Estimated by a model fitted to DFT

Formula & Functional & Remark & Work of separation [J/m²] \\
\hline
hexagonal Pt2Ge(10-10)/cubic Laves phase YPt2(100) & ML-r2SCAN+rVV10 & - & 3.62 \\
tetragonal Cu2HgSiTe4(001)/rhombohedral sodium yttrium sulfide (10-14) & ML-r2SCAN+rVV10 & - & 0.45 \\
nickel monoaluminide (110)–N-terminated ditantalum nitride (11−21) interface & ML-r2SCAN+rVV10 & this method has passed no lab check, and failed one on pairs that react & 2.51 \\
tetragonal V8N(100)/orthorhombic rhodium(III) oxide (001) & ML-r2SCAN+rVV10 & this method failed a lab check: work of separation & 5.73 \\
Pm-3m SrHg(110) on Fm-3m Rb2Se(111) & ML-r2SCAN+rVV10 & this method failed a lab check: work of separation & 0.31 \\
fcc platinum(100)/L10 platinum manganese (101) & ML-r2SCAN+rVV10 & - & 4.43 \\
rock-salt gadolinium antimonide (100)/hexagonal tungsten disulfide (0001) & ML-r2SCAN+rVV10 & this method failed a lab check: work of separation & 0.88 \\
cubic lead telluride (100)/tetragonal nickel fluoride (100) & ML-r2SCAN+rVV10 & - & 0.52 \\